Estimates, from a fitted model

Columns: ML-estimated band-gap energy [electron volts]; ML-estimated shear modulus [GPa]; ML-estimated polycrystalline bulk modulus [gigapascals]; ML-estimated Young's modulus [GPa]; ML-estimated static relative permittivity
NaBa1.6Cu3Fe0.4S5 0.79 22.3 52 57 14
Cs2NaV0.6Cr0.4Cl6 2.6 10.7 21.0 27.0 6.4
K1.7Rb0.3Te 2.4 6.6 14.4 17.3 5.9
GdO4Sr 3.2 39.2 94 100 14
F5GdNa2SeSr 4.5 30.3 55 73 10
AsBNi3O7 3.7 65 146 166 7.9
Pb2.89Pd0.11O4 1.9 21.1 46.1 54 22
O7TeWZn2 4.1 27.0 53 71 11
CaH4Si2S2N2O2 4.7 20.3 34.2 52 6.6
HgNa2Si3Te8 1.3 8.8 19.6 22.7 13
RbLaS0.6O1.4 4.2 31.1 57 81 14
Zn0.94Mn0.06Te (space group #216) 2.3 22.0 49.5 57 10
C2K2Ni 1.9 15.4 33.3 40.7 10
As3Ir4O21SbSm4 2.4 51 134 135 12
Li0.95Cs0.05ZnBO3 3.5 35.9 71 91 8
TlLu0.9Pr0.1S2 2.0 27.8 50.0 70 24
BaPt0.2Pd1.8Se4 1.0 16.4 38.5 43.1 16
Na2.88Li0.12ZnB5O10 3.3 25.8 45.6 63 6.1
CeSeF 2.1 42.1 86 108 15
BBr2Cd2O3Rb 4.7 9.7 23.8 25.7 5.5
Ag2CoSn3Te8 0.27 14.9 34.6 40.4 23
Rh2TeO6 (space group P42/mnm) 1.5 88 215 229 11
Cd3K2S8Si2 3.3 14.6 29.2 38.0 9
NaLaSi0.9Ge0.1S4 3.7 18.7 37.3 47.0 12
Rb2S3Sn3Te 1.6 11.4 20.1 29.1 16
In0.75Ga1.25Ag2SeS3 2.1 18.0 55 49.4 9
BrCs6PS5 3.1 6.5 15.6 16.7 7.0
Sb2TaS4 1.0 20.1 36.8 48.6 43
Ag3DyTe4Tl2 0.75 14.6 36.0 39.0 23
KBr0.94Cl0.06 7.2 7.8 15.5 19.3 4.8
La1.52Bi0.48Te3 0.29 25.9 51 66 39
Cd0.48Sr0.52F2 7.6 29.4 77 77 8